Machine-learning estimates, not calculations

According to ML-HSE06, Au on Si's site next to Si on C's site in 4H-SiC in P63mc has a binding energy (positive if they attract) (Au_Si(0) + Si_C(0) → Au_Si–Si_C(0)) of 1.68 eV.
At the ML-predicted HSE06 level, Ge$_{\mathrm{i}}$ migration in gallium antimonide in F-43m (zinc-blende, neutral) shows a migration barrier of 0.68 eV.
At the surrogate HSE06 level, the complex formed by oxygen at an interstitial site and a scandium atom occupying a gallium lattice site in ZB gallium arsenide shows a binding energy (positive if they attract) (Sc_Ga(0) + O_i(0) → Sc_Ga–O_i(0)) of 0.35 eV.
At the ML-predicted HSE06 level, the complex formed by an iodine atom occupying an oxygen lattice site and a fluorine atom occupying an oxygen lattice site in m-hafnium oxide shows a binding energy (positive if they attract) (F_O(+1) + I_O(+7) → F_O–I_O(+8)) of -1.03 eV.
At the ML-HSE06 level, the complex formed by an oxygen atom occupying a silicon lattice site and a gold atom occupying a germanium lattice site in zinc-blende SiGe in F-43m (compositionally ordered alloy) (remark: shallow levels aren't counted) shows a transition level above valence band (0/-1) of 0.69 eV.
According to ML-r2SCAN, Sb$_{\mathrm{i}}$ migration in yttrium fluoride in Pnma (orthorhombic, -1 charge state) has a migration barrier of 0.62 eV.
At the ML-estimated HSE06 level, the complex formed by a hafnium atom occupying a beryllium lattice site and a carbon atom occupying a beryllium lattice site in wurtzite beryllium oxide shows a binding energy (positive if they attract) (between neutral defects) of 3.22 eV.
At the estimated HSE06 level, the complex formed by a zinc atom occupying a hafnium lattice site and a beryllium atom occupying a zirconium lattice site in HZO in Pc (compositionally ordered alloy) (remark: shallow levels aren't counted) shows a transition level above valence band (+2/+1) of 0.41 eV.
According to ML-predicted HSE06, Ta migration by the interstitial mechanism in Ga2O3 in C2/m (β-phase, charge +4) has a migration barrier of 1.45 eV.
According to ML-predicted HSE06, Sr on Zr's site next to interstitial Ni in monoclinic ZrO2 in P21/c (remark: shallow levels aren't counted) has a transition level above valence band (-1/-2) of 3.58 eV.
At the ML-predicted HSE06 level, Be on B's site next to Cu on B's site in cubic BAs in F-43m shows a binding energy (positive if they attract) (Be_B(-1) + Cu_B(+1) + h⁺ → Be_B–Cu_B(+1)) of 0.51 eV.
According to surrogate HSE06, C on N's site next to Ca on Si's site in beta-Si3N4 in P63/m has a binding energy (positive if they attract) (C_N(0) + Ca_Si(-1) → C_N–Ca_Si(-1)) of 1.2 eV.
According to ML-HSE06, Mo on Ga's site next to Y on Ga's site in wurtzite GaN in P63mc (remark: shallow levels aren't counted) has a transition level above valence band (+3/+2) of 0.81 eV.
At the estimated HSE06 level, the complex formed by a tin atom occupying a molybdenum lattice site and an arsenic atom occupying a molybdenum lattice site in 2H-molybdenum disulfide (remark: shallow levels aren't counted) shows a transition level above valence band (-1/-2) of 0.92 eV.
According to surrogate HSE06, the complex formed by an iron atom occupying an aluminum lattice site and an iron atom occupying an aluminum lattice site in wurtzite aluminum nitride has a binding energy (positive if they attract) (Fe_Al(0) + Fe_Al(+1) → Fe_Al–Fe_Al(+1)) of 0.12 eV.
At the ML-estimated HSE06 level, the complex formed by a zirconium atom occupying a gallium lattice site and an indium atom occupying a gallium lattice site in zinc-blende gallium phosphide (remark: shallow levels aren't counted) shows a transition level above valence band (0/-1) of 2.17 eV.
At the surrogate HSE06 level, the complex formed by beryllium at an interstitial site and a tungsten vacancy defect in 2H-tungsten disulfide in P6$_{3}$/mmc (remark: shallow levels aren't counted) shows a transition level above valence band (0/-1) of 0.52 eV.
At the surrogate HSE06 level, La on In's site next to Ti on In's site in zinc-blende InP in F-43m shows a binding energy (positive if they attract) (between neutral defects) of 0.09 eV.
At the ML-HSE06 level, As on O's site next to Li on Ti's site in anatase TiO2 in I41/amd shows a binding energy (positive if they attract) (As_O(+5) + Li_Ti(-3) → As_O–Li_Ti(+2)) of 3.03 eV.
According to ML-predicted HSE06, the complex formed by nitrogen at an interstitial site and a copper atom occupying an indium lattice site in c-indium oxide has a binding energy (positive if they attract) (between neutral defects) of 3.01 eV.
According to ML-predicted HSE06, germanium-vacancy-assisted migration of germanium-site tellurium in germanium in Fd-3m (diamond-cubic, -1 charge state) has a migration barrier of 1.12 eV.
According to ML-HSE06, Mg on Si's site next to a vacancy of Si in HfSiO4 in I41/amd has a binding energy (positive if they attract) (Mg_Si(+1) + v_Si(0) → Mg_Si–v_Si(+1)) of 1.85 eV.
At the ML-r2SCAN level, Ti$_{\mathrm{i}}$ migration in yttrium oxyfluoride in R-3m (rhombohedral, +2 charge state) shows a migration barrier of 1.83 eV.
At the ML-HSE06 level, the complex formed by a sulfur vacancy defect and a phosphorus atom occupying a zinc lattice site in cubic zinc sulfide (remark: shallow levels aren't counted) shows a transition level above valence band (0/-1) of 2.2 eV.